Machine-learning estimates for possibly hypothetical materials (not calculations)

ML-r²SCAN run on Mg2LuLa(100) (P1) finished: surface energy = 0.93 J/m2
ML-r2SCAN+rVV10 run on NiInMn2Fr2F21 (Amm2) finished: shear modulus = 11.2 GPa